Estimates, from a fitted model

For each compound: ML-estimated formation enthalpy per atom [eV/atom]; ML-estimated atomic volume [Å³/atom]; ML-estimated room-temperature thermal conductivity [W/(m K)]
CsBrF2, -1.86, 24.4, 0.61
Nb2 Ru1 (P-3m1, no. 164), -0.26, 16.25, 35.6
Ca1 Co1 O8 S2, -2.00, 12.00, 2.71
Co2 Te3, -0.20, 20.6, 6.2
Au1 Pt1, 0.03, 15.83, 124
Li3TiZn6O7, -1.91, 11.26, 2.90
Pd2 Y1, -0.85, 18.25, 24.0
Ce1 P3, -0.96, 20.4, 3.05